Estimates for ideal, clean interfaces

Calculations on cubic calcium oxide (100) with a tetragonal manganese(II) fluoride (110) overlayer with ML-predicted r²SCAN+rVV10 yield a work of separation of 1.01 J/m2.
With ML-predicted r²SCAN+rVV10, we obtain for cubic scandium trialuminide (110) with a rhombohedral nickel subsulfide (10-11) overlayer a work of separation of 2.16 J/m2.
Calculations on Pb(111) on Ta-ended Ta2N(10−11) (ε-Fe2N structure) with ML-predicted r²SCAN+rVV10 (remark: this method has passed no lab check, and failed one on pairs that react) yield a work of separation of 2.68 J/m2.
Calculations on hexagonal tantalum diboride (10-11) with a tetragonal MnIr(112) overlayer with ML-predicted r²SCAN+rVV10 yield a work of separation of 3.59 J/m2.
Calculations on tetragonal yttrium pyrogermanate (001) with a cubic rhodium(110) overlayer with ML-predicted r²SCAN+rVV10 (remark: this method failed a lab check: work of separation) yield a work of separation of 1.29 J/m2.
With ML-predicted r²SCAN+rVV10, we obtain for cubic magnesium stannide (110) with a cubic scandium trialuminide (110) overlayer (remark: this method failed a lab check: work of separation) a work of separation of 1.41 J/m2.
Calculations on P6/mmm LaCu2(10-11) on P63/mmc MoTe2(0001) with ML-predicted r²SCAN+rVV10 (remark: this method failed a lab check: work of separation) yield a work of separation of 0.95 J/m2.
Calculations on orthorhombic calcium stannate (010) with an orthorhombic copper diselenide (101) overlayer with ML-predicted r²SCAN+rVV10 (remark: this method failed a lab check: work of separation) yield a work of separation of 0.56 J/m2.
With ML-predicted r²SCAN+rVV10, we obtain for Cmmm BiTi8O7(010) on P63/m Si3N4(10-10) (remark: this method failed a lab check: work of separation) a work of separation of 2.68 J/m2.
With ML-predicted r²SCAN+rVV10, we obtain for Pm-3m RuAl(111) on P6/mmm YSi2(10-11) a work of separation of 4.68 J/m2.
With ML-predicted r²SCAN+rVV10, we obtain for cubic ytterbium(110) with a monoclinic CuAl(10-1) overlayer a work of separation of 2.29 J/m2.
Calculations on Pm-3m LaCd(110) on R-3m KLaO2(10-14) with ML-predicted r²SCAN+rVV10 (remark: this method failed a lab check: work of separation) yield a work of separation of 0.84 J/m2.
With ML-predicted r²SCAN+rVV10, we obtain for the V-terminated trivanadium silicide (001)/lead(111) interface (remark: this method has passed no lab check, and failed one on pairs that react) a work of separation of 2.14 J/m2.
Calculations on trigonal BaMg2As2(0001) with a tetragonal lanthanum oxytelluride (101) overlayer with ML-predicted r²SCAN+rVV10 yield a work of separation of 0.9 J/m2.
Calculations on hexagonal MgMoN2(0001) with an orthorhombic dicalcium silicate (010) overlayer with ML-predicted r²SCAN+rVV10 yield a work of separation of 2.19 J/m2.
With ML-predicted r²SCAN+rVV10, we obtain for orthorhombic chromium monoboride (010) with a tetragonal Nb3B2(100) overlayer a work of separation of 5.39 J/m2.